Estimated by a model fitted to DFT

surrogate hybrid DFT (HSE06) gives a nearest-neighbor $\mathrm{Zn_{Zr}}$–$\mathrm{Ba_{Zr}}$ pair in monoclinic ordered Hf$_{0.5}$Zr$_{0.5}$O$_{2}$ (Pc, monoclinic) (modeled as an ordered alloy) a complex binding energy (($\mathrm{Ba_{Zr}}$-$\mathrm{Zn_{Zr}}$)′′′′ formed from $\mathrm{Ba_{Zr}}$′′ + $\mathrm{Zn_{Zr}}$′′, positive if bound) of -0.13 eV.

surrogate hybrid DFT (HSE06) predicts that a nearest-neighbor $\mathrm{H_{i}}$–$\mathrm{Na_{Zr}}$ pair in monoclinic zirconium oxide has a complex binding energy (($\mathrm{Na_{Zr}}$-$\mathrm{H_{i}}$)′′ formed from $\mathrm{Na_{Zr}}$′′′ + $\mathrm{H_{i}}^{•}$, positive if bound) of 1.19 eV.